crystal & functional & remark & work of separation per unit area [J m⁻²] \\
\hline
marcasite-type CuSe2(010)/trigonal SiO2(10-10) interface & ML-r2SCAN+rVV10 & this method failed a lab check & 1.1 \\
tetragonal Ti2N(110)/double perovskite Ca3WO6(001) interface & ML-r2SCAN+rVV10 & this method failed a lab check & 3.0 \\
fcc Cu(111)/Al2Si2O7(010) (C2/m) interface & ML-r2SCAN+rVV10 & this method failed a lab check & 1.0 \\
trigonal SrZn2As2(0001)/hexagonal Si3N4(0001) interface & ML-r2SCAN+rVV10 & this method failed a lab check & 1.9 \\
Fm-3m Au(100) on Fm-3m CaF2(110), fit 3 & ML-r2SCAN+rVV10 & this method failed a lab check & 0.5 \\
TiO2(112) (I4_1/amd)/tetragonal LaOCl(001) interface, fit 2 & ML-r2SCAN+rVV10 & this method failed a lab check & 0.5 \\
cubic TiN(100)/cubic GeTe(100) interface, fit 3 & ML-r2SCAN+rVV10 & this method failed a lab check & 0.8 \\
rhombohedral GeTe(11-20)/α-Al4SiC4(10-10) interface & ML-r2SCAN+rVV10 & this method failed a lab check & 1.6 \\
orthorhombic Nb3B4(001)/hexagonal BaNiO3(11-20) interface & ML-r2SCAN+rVV10 & this method failed a lab check & 4.7 \\
Fm-3m NaBr(100) on Fm-3m PbPo(100) & ML-r2SCAN+rVV10 & this method failed a lab check & 0.3 \\
α-Al(100)/trigonal SnSe2(0001) interface & ML-r2SCAN+rVV10 & this method failed a lab check & 1.8 \\
hexagonal MoC(10-10)/rhombohedral CaMgC2O6(10-14) interface & ML-r2SCAN+rVV10 & this method failed a lab check & 0.5 \\
Pnma GeSe(100) on I4/mmm K2HgO2(001) & ML-r2SCAN+rVV10 & this method failed a lab check & 0.2 \\
R-3m LiRhO2(10-14) on Pm-3m BaSnO3(100), fit 3 & ML-r2SCAN+rVV10 & this method failed a lab check & 2.8 \\
Pm-3m PaIr3(100) on P-3m1 Hf2N2S(01-11) & ML-r2SCAN+rVV10 & this method failed a lab check & 2.9 \\
P21/c Ba3As14(010) on I-42d CuGaSe2(110) & ML-r2SCAN+rVV10 & this method failed a lab check & 0.5 \\
orthorhombic TiGe2(010)/rhombohedral CaSnF6(11-20) interface, fit 2 & ML-r2SCAN+rVV10 & this method failed a lab check & 0.8 \\
TiO2(110) (P4_2/mnm)/hexagonal Cr2AlC(10-10) interface & ML-r2SCAN+rVV10 & this method failed a lab check & 1.1 \\
F-43m InP(100) on F-43m AgI(100) & ML-r2SCAN+rVV10 & this method failed a lab check & 1.3 \\
triclinic Nb2Se9(010)/hexagonal CdS(10-10) interface & ML-r2SCAN+rVV10 & this method failed a lab check & 0.4 \\
cubic NaCl(100)/tetragonal K2UO4(001) interface & ML-r2SCAN+rVV10 & this method failed a lab check & 0.4 \\
tetragonal Cr5B3(101)/cubic TaN(100) interface & ML-r2SCAN+rVV10 & this method failed a lab check & 4.1 \\
fluorite-type NiSi2(110)/SrHfSb2(001) (P4/nmm) interface & ML-r2SCAN+rVV10 & this method failed a lab check & 0.9 \\
B2 PrMg(100)/monoclinic Nb2O5(100) interface & ML-r2SCAN+rVV10 & this method failed a lab check & 3.2 \\